ML-r²SCAN predicts that Ru9 Ta2 W1 in P4/mmm, #123 has a G of 161 GPa.